Machine-learning estimates for possibly hypothetical materials

We ran ML-r2SCAN+rVV10 on KSn2Br5 (I4/mcm) (remark: without LO-TO splitting) and found that its highest phonon wavenumber at q = 0 (without LO–TO splitting) is 176 cm-1.
We ran ML-r2SCAN on Y₃MoO₆(BO₃) (P6₃, No. 173) (remark: without LO-TO splitting) and found that its highest phonon wavenumber at q = 0 (without LO–TO splitting) is 1323 cm-1.
When Mg₅Ti₄RhS₁₆ (F4̄3m, No. 216) is calculated with ML-r2SCAN (remark: without LO-TO splitting), the highest phonon wavenumber at q = 0 (without LO–TO splitting) is 413 cm-1.
We ran ML-r2SCANh on CdZn3Si4As8 (P-4) (remark: without LO-TO splitting) and found that its highest phonon wavenumber at q = 0 (without LO–TO splitting) is 412 cm-1.
We ran ML-r2SCAN on RaCa₃Tb₂Y₆Zn₄O₂₀ (Cmm2, No. 35) (remark: without LO-TO splitting) and found that its highest phonon wavenumber at q = 0 (without LO–TO splitting) is 650 cm-1.
We ran ML-r2SCANh on Ga₂Se₄O₁₁ (P2₁/c, No. 14) (remark: without LO-TO splitting) and found that its highest phonon wavenumber at q = 0 (without LO–TO splitting) is 922 cm-1.
We ran ML-r2SCAN on Mn3Co4Ge2 (P-3m1) (remark: without LO-TO splitting) and found that its highest phonon wavenumber at q = 0 (without LO–TO splitting) is 283 cm-1.
We ran ML-r2SCAN+U on CaMg₂Si₂Ni₃O₁₂ (Pc, No. 7) (remark: without LO-TO splitting) and found that its highest phonon wavenumber at q = 0 (without LO–TO splitting) is 953 cm-1.
We ran ML-r2SCAN+U on Sc₄MoN₄ (I4/mmm, No. 139) (remark: without LO-TO splitting) and found that its highest phonon wavenumber at q = 0 (without LO–TO splitting) is 623 cm-1.
We ran ML-r2SCAN on BaGe2O5 (C2/c) (remark: without LO-TO splitting) and found that its highest phonon wavenumber at q = 0 (without LO–TO splitting) is 875 cm-1.
When tricobalt tetrasulfide (Co₃S₄) (Pbam, No. 55) is calculated with ML-r2SCAN (remark: without LO-TO splitting), the highest phonon wavenumber at q = 0 (without LO–TO splitting) is 408 cm-1.
When Ni₃TiO₅ (I4/mcm, No. 140) is calculated with ML-r2SCAN0 (remark: without LO-TO splitting), the highest phonon wavenumber at q = 0 (without LO–TO splitting) is 833 cm-1.
We ran ML-r2SCAN on W2P (P63/mmc) (remark: without LO-TO splitting) and found that its highest phonon wavenumber at q = 0 (without LO–TO splitting) is 399 cm-1.
When Cr3Rh3S8 (P-1) is calculated with ML-r2SCAN (remark: without LO-TO splitting), the highest phonon wavenumber at q = 0 (without LO–TO splitting) is 378 cm-1.
We ran ML-r2SCAN on NbSiO₄ (I4₁/amd, No. 141) (remark: without LO-TO splitting) and found that its highest phonon wavenumber at q = 0 (without LO–TO splitting) is 1022 cm-1.
When RbSb3S5 (P21/c) is calculated with ML-r2SCAN+rVV10 (remark: without LO-TO splitting), the highest phonon wavenumber at q = 0 (without LO–TO splitting) is 358 cm-1.
When La₂NiRhO₆ (P2₁/c, No. 14) is calculated with ML-r2SCAN (remark: without LO-TO splitting), the highest phonon wavenumber at q = 0 (without LO–TO splitting) is 625 cm-1.
When Si2B11P (C222) is calculated with ML-r2SCAN (remark: without LO-TO splitting), the highest phonon wavenumber at q = 0 (without LO–TO splitting) is 1033 cm-1.
We ran ML-r2SCAN+rVV10 on MgBeTe2 (P-4m2) (remark: without LO-TO splitting) and found that its highest phonon wavenumber at q = 0 (without LO–TO splitting) is 441 cm-1.
When ReGa (Pnma) is calculated with ML-r2SCAN (remark: without LO-TO splitting), the highest phonon wavenumber at q = 0 (without LO–TO splitting) is 272 cm-1.
When Al3PSe3 (Pmn21) is calculated with ML-r2SCAN (remark: without LO-TO splitting), the highest phonon wavenumber at q = 0 (without LO–TO splitting) is 475 cm-1.
We ran ML-r2SCAN on Al2(CN2)3 (Pmmn) (remark: without LO-TO splitting) and found that its highest phonon wavenumber at q = 0 (without LO–TO splitting) is 2323 cm-1.
We ran ML-r2SCAN+rVV10 on RuBi₄I₂ (I4/m, No. 87) (remark: without LO-TO splitting) and found that its highest phonon wavenumber at q = 0 (without LO–TO splitting) is 241 cm-1.
We ran ML-r2SCAN on La₂NiSnO₆ (P2₁/m, No. 11) (remark: without LO-TO splitting) and found that its highest phonon wavenumber at q = 0 (without LO–TO splitting) is 674 cm-1.
We ran ML-r2SCAN+rVV10 on CsNdHgSe₃ (Cc, No. 9) (remark: without LO-TO splitting) and found that its highest phonon wavenumber at q = 0 (without LO–TO splitting) is 201 cm-1.
We ran ML-r2SCAN on magnesium selenate (MgSeO₄) (P2₁/c, No. 14) (remark: without LO-TO splitting) and found that its highest phonon wavenumber at q = 0 (without LO–TO splitting) is 952 cm-1.
We ran ML-r2SCAN on Ca₃PbS₃O₁₄ (P6₃, No. 173) (remark: without LO-TO splitting) and found that its highest phonon wavenumber at q = 0 (without LO–TO splitting) is 1213 cm-1.
We ran ML-r2SCAN+rVV10 on lithium tetraiodogallate (LiGaI₄) (P2₁/c, No. 14) (remark: without LO-TO splitting) and found that its highest phonon wavenumber at q = 0 (without LO–TO splitting) is 270 cm-1.
We ran ML-r2SCAN on C₁₀H₁₄Cl₂N₁₀O (P2/c, No. 13) (remark: without LO-TO splitting) and found that its highest phonon wavenumber at q = 0 (without LO–TO splitting) is 3542 cm-1.
We ran ML-r2SCAN+rVV10 on KAl₇Cd₁₄In₃Ag₇Se₃₂ (P1̄, No. 2) (remark: without LO-TO splitting) and found that its highest phonon wavenumber at q = 0 (without LO–TO splitting) is 387 cm-1.
We ran ML-r2SCANh on RbAu(IO₃)₄ (F4̄3m, No. 216) (remark: without LO-TO splitting) and found that its highest phonon wavenumber at q = 0 (without LO–TO splitting) is 865 cm-1.
When GdCaAsO (P4/nmm, No. 129) is calculated with ML-r2SCAN (remark: without LO-TO splitting), the highest phonon wavenumber at q = 0 (without LO–TO splitting) is 477 cm-1.